A fitted model's guesses for possibly hypothetical materials (not simulated directly).

When a SrAg$_{2}$S$_{2}$(10$\bar{1}$1) slab (space group P$\bar{3}$m1) is calculated with ML-r²SCAN, the filled surface states above valence top is 0.22 eV.
When the (20-1) surface of SrNb2O6 (space group C2/m) is calculated with ML-r²SCAN, the filled surface states above valence top is 0.6 eV.
When a NpBr$_{4}$F(1 1 0) slab (space group I4/m) is calculated with ML-r2SCAN+rVV10, the filled surface states above valence top is 0.15 eV.
We ran ML-r2SCAN+U on a Ca$_{2}$NiTeO$_{6}$(1 1 0) slab (space group Fm$\bar{3}$m) and found that its filled surface states above valence top is 0.41 eV.
We ran ML-r²SCAN on a Cu$_{3}$HgP$_{13}$(0 1 1) slab (space group C222$_{1}$) and found that its filled surface states above valence top is 0.23 eV.
When an Er$_{3}$ScS$_{6}$(10$\bar{1}$1) slab (space group R$\bar{3}$) is calculated with ML-r2SCAN+rVV10, the filled surface states above valence top is 0.6 eV.
We ran ML-r2SCAN+rVV10 on the (010) surface of CdHg3Sb2As3PI2 (space group C2/c) and found that its filled surface states above valence top is 0.18 eV.
When a Zr$_{2}$Pd$_{2}$GaBi(1 1 0) slab (space group I$\bar{4}$2d) is calculated with ML-r²SCAN, the filled surface states above valence top is 0.20 eV.
When the (010) surface of GeO2 (space group Cc) is calculated with ML-r²SCAN, the filled surface states above valence top is 1.8 eV.
We ran ML-r²SCAN on the (312) surface of Pa2AsPO10 (space group P42/m) and found that its filled surface states above valence top is 0.7 eV.
When a Na$_{2}$CaB$_{6}$O$_{11}$(2 0 $\bar{1}$) slab (space group C2/c) is calculated with ML-r²SCAN, the filled surface states above valence top is 0.8 eV.
When the (110) surface of BaGaF5 (space group C2/c) is calculated with ML-r²SCAN, the filled surface states above valence top is 0.42 eV.